Estimated by a model fitted to DFT

Calculations on Pnnm CuSe2(010) on Cmcm TiSi2(010) with estimated r2SCAN+rVV10 yield a work of separation of 1.77 J/m². Calculations on a film of TaIr<sub>3</sub>(100) on Ta<sub>2</sub>GaC(0001) with estimated r2SCAN+rVV10 yield a work of separation of 6.81 J/m². With estimated r2SCAN+rVV10, we obtain for CoAl(110) on N-terminated Ta<sub>2</sub>N(−12−11) (remark: this method has passed no lab check, and failed one on pairs that react) a work of separation of 3.6 J/m². Calculations on Pd(111) on C49-structured TiSi<sub>2</sub>(001) with estimated r2SCAN+rVV10 (remark: this method has passed no lab check, and failed one on pairs that react) yield a work of separation of 4.28 J/m². With estimated r2SCAN+rVV10, we obtain for a film of TaC(100) on Te(10-10) (remark: this method failed a lab check: work of separation) a work of separation of 1.36 J/m². Calculations on a film of YNi<sub>2</sub>(100) on HfSi<sub>2</sub>(010) with estimated r2SCAN+rVV10 yield a work of separation of 4.26 J/m². With estimated r2SCAN+rVV10, we obtain for a film of NbP(001) on Pd(111) a work of separation of 5.08 J/m². With estimated r2SCAN+rVV10, we obtain for a film of NaCl(100) on BaHCl(001) a work of separation of 0.21 J/m². Calculations on P6/mmm YB2(10-11) on Pm-3m TbMg(110) with estimated r2SCAN+rVV10 yield a work of separation of 2.11 J/m². With estimated r2SCAN+rVV10, we obtain for a film of GaGeTe(0001) on MgS(100) a work of separation of 0.29 J/m². Calculations on R-3m SrNiF6(11-20) on P-3m1 MgO2H2(0001) with estimated r2SCAN+rVV10 yield a work of separation of 0.73 J/m². Calculations on R-3m Sb2Te2Se(0001) on I41/amd CaCrO4(100) with estimated r2SCAN+rVV10 yield a work of separation of 0.31 J/m². With estimated r2SCAN+rVV10, we obtain for Zn(0001) on GeO2(101) (rutile structure) (remark: this method failed a lab check: a work of adhesion's change between two substrates) a work of separation of 1.03 J/m². With estimated r2SCAN+rVV10, we obtain for a film of Re(10-10) on TiSe<sub>2</sub>(0001) a work of separation of 1.7 J/m². With estimated r2SCAN+rVV10, we obtain for a film of HfH<sub>2</sub>(112) on SbI<sub>3</sub>(10-11) (remark: this method failed a lab check: work of separation) a work of separation of 1.34 J/m². With estimated r2SCAN+rVV10, we obtain for a film of PtSn<sub>2</sub>(111) on ScF<sub>3</sub>(110) (remark: this method failed a lab check: work of separation) a work of separation of 0.28 J/m². Calculations on Cd(0001) on Si2N2O(010) (sinoite structure) with estimated r2SCAN+rVV10 (remark: this method failed its lab check) yield a work of separation of 0.94 J/m². With estimated r2SCAN+rVV10, we obtain for a film of PdHg(101) on ScAl<sub>3</sub>(100) a work of separation of 2.91 J/m². With estimated r2SCAN+rVV10, we obtain for a film of Ni<sub>3</sub>B(010) on NbO(100) a work of separation of 4.57 J/m². Calculations on I4/mmm In(001) on I4122 CdAs2(100) with estimated r2SCAN+rVV10 (remark: this method failed a lab check: work of separation) yield a work of separation of 0.96 J/m². Calculations on a film of RhTe(10-10) on Ni<sub>3</sub>Ge(110) with estimated r2SCAN+rVV10 yield a work of separation of 2.32 J/m². Calculations on a film of Cu<sub>2</sub>SnTe<sub>3</sub>(010) on AlB<sub>2</sub>(10-12) with estimated r2SCAN+rVV10 yield a work of separation of 1.19 J/m². Calculations on a film of SrMg<sub>2</sub>As<sub>2</sub>(0001) on SnTe(100) with estimated r2SCAN+rVV10 yield a work of separation of 0.57 J/m². With estimated r2SCAN+rVV10, we obtain for a film of YPtSb(110) on CuInSe<sub>2</sub>(110) a work of separation of 1.18 J/m². With estimated r2SCAN+rVV10, we obtain for a film of PrPt<sub>2</sub>(110) on Ir(110) a work of separation of 4.7 J/m². Calculations on a film of ThIr<sub>5</sub>(10-10) on RuO<sub>2</sub>(101) with estimated r2SCAN+rVV10 yield a work of separation of 3.74 J/m². Calculations on F-43m AlSb(110) on R-3m RbSmO2(10-14) with estimated r2SCAN+rVV10 yield a work of separation of 0.72 J/m². With estimated r2SCAN+rVV10, we obtain for a film of Au(100) on TiB<sub>2</sub>(10-11) a work of separation of 2.86 J/m². With estimated r2SCAN+rVV10, we obtain for Ca(111) on NaCl(110) (rock salt structure) (remark: this method failed a lab check: a work of adhesion's change between two substrates) a work of separation of 0.51 J/m². Calculations on Pnma CaZrO3(010) on Fm-3m NaCl(100) with estimated r2SCAN+rVV10 yield a work of separation of 1.12 J/m². With estimated r2SCAN+rVV10, we obtain for CuAu(101) on GaN(11−20) (remark: this method failed its lab check) a work of separation of 1.42 J/m². With estimated r2SCAN+rVV10, we obtain for Pnma PtSi(011) on F-43m ZnSe(110) (remark: this method failed a lab check: work of separation) a work of separation of 0.95 J/m².